Ni₃HgBa₂F₁₂ in No. 49 / ML-r2SCAN+U / CBM effective mass: 0.8 m_0
SbBrF₂ in No. 11, absolute temperature 300 K / ML-r2SCAN meta-GGA / kL (no isotope scattering): 0.8 W m-1 K-1
(010) Y₃LiO₈ surface in No. 71 / ML-r2SCAN+rVV10 / VBM depth below vacuum: 5.4 eV
zirconium (Zr) in No. 194, dilute V impurity / ML-r2SCAN meta-GGA / solution energy relative to the elemental solute: 0.6 eV
orthorhombic LISe, Zn on the Li site (Zn_Li) / ML-r2SCAN+rVV10 with HSE06 band edges (remark: further charges may be stable) / (0/-) CTL above the VBM: 2.6 eV
Rh₅Ta₄Mg in No. 123 / ML-r2SCAN meta-GGA / incompressibility: 214 GPa
(130) ScGeSi surface in No. 63 / ML-r2SCAN meta-GGA / WF: 4.1 eV
LaGaO₃/BiGaO₃ on a (001) SrTiO₃ substrate / an ML model of a dielectric-dependent hybrid + SOC (remark: this method failed a lab check) / conduction band step from the first layer to the second layer: -1.5 eV